# Surrogate-model predictions for materials that may not exist

Calculations on P-3m1 La2O3(01-11) on Fm-3m BaO(100) with ML-r2SCAN+rVV10 with HSE06 band edges yield a VBO (film relative to the substrate) of -0.85 eV.

With ML-r2SCAN+rVV10 with HSE06 band edges, we obtain for the Ga2AsP(100) (P-4m2) [zincblende (110)]/CaIn2P2(10-10) (P63/mmc) heterojunction a VBO (film relative to the substrate) of -1.19 eV.